formula  space group  system  method  remark  result
amorphous Zn0.76Zr0.16Sr0.08O1.16  -  -  ML-r2SCAN  a learned potential made the glass  εs 14.8
Be2SO4  #70  -  ML-r2SCAN and r2SCAN+rVV10  -  high-frequency dielectric constant 2.79
strontium calcium aluminum oxide SrCaAl4O8  #4  -  ML-r2SCAN  -  effective mass of holes 9.6 m_0
Zn8Sn intermetallic  #139  (101) slab  ML-r2SCAN  -  workfunction 4.23 eV
CuAu(101) in contact with Nb2O5(111)  -  -  ML-r2SCAN+rVV10  this method failed a lab check  W_sep 0.73 J m-2
a-SiO2/TiO_x/a-HfO2 (3.6×10¹⁴ Ti atoms/cm² in the interlayer)  -  -  ML-r2SCAN  a learned potential made the glass; this method failed a lab check; the HfO2 is largely crystalline  Vt shift -0.090 V
lanthanum gadolinium oxide La2GdO4  #164  -  ML-r2SCAN  -  high-frequency dielectric constant ε∞ (r2SCAN) 6.11
RbAs3O8 (0001)  #147  -  ML-r2SCAN  -  ionization potential (IP) 5.70 eV
calcium lanthanum protactinium sulfide Ca2LaPaS6  #146  -  ML-r2SCAN+rVV10  -  effective mass of holes 3.8 m_0
GdB6/GaN(0001)  -  -  ML-r2SCAN with HSE06 band edges  this method failed a lab check; 4f levels left out  Ec − EF at the interface 0.35 eV
Ba12GaAgPd6 intermetallic  #127  (211) slab  ML-r2SCAN  -  surface energy γ 0.45 J m-2
Li2MgN2H2  Pbcn  -  ML-r2SCAN  -  bulk elastic modulus 45.5 GPa
cubic Nb(110)/orthorhombic PbBr2(001) interface  -  -  ML-r2SCAN+rVV10 with HSE06 band edges  this method failed a lab check  Ec − EF at the interface 0.58 eV
barium uranium molybdenum oxide Ba2UMoO6  #58  -  ML-r2SCAN+U  -  estimated energy band gap 1.90 eV
lutetium fluoride LuF3  #129  Vac_F  ML-r2SCAN with HSE06 band edges  further charges may be stable  E(0/−) - E_VBM 8.21 eV
Mg6S5Si  #71  -  ML-r2SCAN  -  estimated energy band gap 0.63 eV
magnesium gallium tin phosphide MgGa3SnP5  #1  H_i  ML-r2SCAN+rVV10 with HSE06 band edges  further charges may be stable  E(+/0) - E_VBM 1.33 eV
K3DySi2O7  #193  -  ML-r2SCANh  -  static dielectric constant 8.5
Co8Ni7 intermetallic  #83  (310) slab  ML-RPBE  -  C adsorption energy (RPBE) 2.20 eV
Rh(111) in contact with Sr-terminated SrHfO3(010)  -  -  ML-r2SCAN+rVV10 with HSE06 band edges  -  Ec − EF at the interface 2.81 eV
BaNd5Ge8Th2O24  P-4m2  (100) surface  ML-r2SCAN  -  surface energy γ 0.80 J m-2
amorphous As0.29Te0.49Se0.22  -  -  ML-r2SCAN+D3  a learned potential made the glass  form. energy 0.08 eV atom⁻¹
ZrCl2  P-1  temperature: 300  ML-r2SCAN+rVV10  -  isotopically pure average lattice thermal conductivity at 300 K (r2SCAN, BTE) 9.1 W m⁻¹ K⁻¹
NbRh/InGaP2(001)  -  -  ML-r2SCAN  -  interfacial energy σ 0.02 J m-2
barium cerium sulfide Ba4CeS6  #167  (01-12) slab  ML-r2SCAN+rVV10  -  ionization potential (IP) 3.77 eV
neodymium ruthenium oxide NdRu2O5  #63  (001) slab  ML-r2SCAN  -  workfunction 3.79 eV
Ba2NaUCu20O15  #146  -  ML-r2SCAN+U, with HSE06's ε∞  -  static dielectric constant 9.9
rubidium thallium bromide RbTlBr4  #14  (001) slab  ML-r2SCAN+rVV10  -  surface energy γ 0.15 J m-2
cesium lithium telluride CsLiTe  #51  (311) slab  ML-r2SCAN  -  ionization potential (IP) 3.87 eV
RaCa3Sc2Zn2O9  #6  -  ML-r2SCAN  -  isotopically pure average lattice thermal conductivity at 300 K (r2SCAN, BTE) 2.87 W m⁻¹ K⁻¹
amorphous Al41Zr38Si21 oxynitride with 25% N  -  -  ML-r2SCAN+rVV10  a learned potential made the glass  dens. 4.07 g/cm^3
Hg0.125Mg0.875Te/Cd0.625Mg0.375Te on CdTe(001)  -  -  ML-HSE06 + spin-orbit coupling  this method failed a lab check  conduction band lineup (Cd0.625Mg0.375Te measured from Hg0.125Mg0.875Te) -0.27 eV